Machine-learning estimates, not calculations

Q: What does estimated r²SCAN+rVV10 give for CsCl-type ThTe(110) with a Td-WTe2(001) overlayer?
A: The work of separation W_sep is 0.9 J m-2.

Task: estimate the estimated r²SCAN+rVV10 result for P63/mmc Co(0001) on R-3m Ca2AsI(10-11) (remark: this method failed a lab check: work of separation).
Answer: work of separation W_sep 1.1 J m-2

Task: estimate the estimated r²SCAN+rVV10 result for NaCl-type ThGe(100) with a cubic TiW(100) [bcc (100)] overlayer.
Answer: work of separation W_sep 3.4 J m-2

Task: estimate the estimated r²SCAN+rVV10 result for monoclinic LaTaO4(001) with a hexagonal Si3N4(10-10) overlayer.
Answer: work of separation W_sep 2.7 J m-2

Q: What does estimated r²SCAN+rVV10 give for Pm-3n Nb3Au(100) on Fd-3m LaRh2(110)?
A: The work of separation W_sep is 4 J m-2.

Q: What does estimated r²SCAN+rVV10 give for rhombohedral AlF3(11-20) with an orthorhombic Ti3B4(001) overlayer (remark: this method failed a lab check: work of separation)?
A: The work of separation W_sep is 1.1 J m-2.

Task: estimate the estimated r²SCAN+rVV10 result for body-centered tetragonal In(001) with a fluorite-type NiSi2(110) overlayer.
Answer: work of separation W_sep 1.2 J m-2

Task: estimate the estimated r²SCAN+rVV10 result for rhombohedral NaHF2(11-20) with a cubic BN(110) overlayer.
Answer: work of separation W_sep 0.7 J m-2

Task: estimate the estimated r²SCAN+rVV10 result for α-Al(100) with a L12 NbIr3(111) overlayer.
Answer: work of separation W_sep 4.6 J m-2

Q: What does estimated r²SCAN+rVV10 give for cubic Mg2Ge(110) with a cubic ScB12(110) overlayer (remark: this method failed a lab check: work of separation)?
A: The work of separation W_sep is 2.2 J m-2.

Q: What does estimated r²SCAN+rVV10 give for P-6m2 WN(0001) on P42/n Nb3Si(100)?
A: The work of separation W_sep is 5.4 J m-2.

Task: estimate the estimated r²SCAN+rVV10 result for trigonal SrZn2P2(0001) with a β-YSF(0001) overlayer.
Answer: work of separation W_sep 0.8 J m-2

Q: What does estimated r²SCAN+rVV10 give for tetragonal MgF2(101) with a hexagonal TiB2(10-11) overlayer (remark: this method failed a lab check: work of separation)?
A: The work of separation W_sep is 1 J m-2.

Task: estimate the estimated r²SCAN+rVV10 result for cubic AlAs(111)B with a hexagonal TaB2(0001) overlayer (remark: this method failed a lab check: work of separation).
Answer: work of separation W_sep 3.4 J m-2

Task: estimate the estimated r²SCAN+rVV10 result for cubic ZrMo2(111) with a hexagonal Sm(0001) overlayer.
Answer: work of separation W_sep 3.7 J m-2

Task: estimate the estimated r²SCAN+rVV10 result for cubic PbSe(100) with an orthorhombic PtGe2(110) overlayer (remark: this method failed a lab check: work of separation).
Answer: work of separation W_sep 0.6 J m-2

Q: What does estimated r²SCAN+rVV10 give for I4/mcm Zr2Ni(110) on Pm-3m YbHg(111)?
A: The work of separation W_sep is 2.9 J m-2.

Q: What does estimated r²SCAN+rVV10 give for monoclinic Cu2GeS3(010) with an orthorhombic Sr2SnS4(100) overlayer?
A: The work of separation W_sep is 0.7 J m-2.

Q: What does estimated r²SCAN+rVV10 give for tetragonal V3B2(100) with a monoclinic MoO2(10-1) overlayer?
A: The work of separation W_sep is 3.4 J m-2.

Task: estimate the estimated r²SCAN+rVV10 result for P4132 Nb3Al2C(110) on P-4m2 InGaP2(100) [zincblende (110)] (remark: this method failed a lab check: work of separation).
Answer: work of separation W_sep 2.1 J m-2

Q: What does estimated r²SCAN+rVV10 give for tetragonal PrOCl(001) with a tetragonal LiOH(001) overlayer?
A: The work of separation W_sep is 0.2 J m-2.

Q: What does estimated r²SCAN+rVV10 give for tetragonal AlInP2(112) [zincblende (110)] with a fcc Cu(110) overlayer (remark: this method failed a lab check: work of separation)?
A: The work of separation W_sep is 1.9 J m-2.

Q: What does estimated r²SCAN+rVV10 give for fcc Co(100) with a tetragonal WSi2(110) overlayer?
A: The work of separation W_sep is 4.4 J m-2.

Task: estimate the estimated r²SCAN+rVV10 result for P6/mmm ScB2(0001) on P-3m1 Sb2Te(0001).
Answer: work of separation W_sep 2 J m-2